Estimates for ideal, clean interfaces

We ran surrogate r²SCAN+rVV10 on AlF<sub>3</sub>(10-14) (R-3c) covered by YNi<sub>2</sub>(110) (Fd-3m) (remark: this method failed a lab check: work of separation) and found that its interfacial work of separation is 1.43 J/m^2.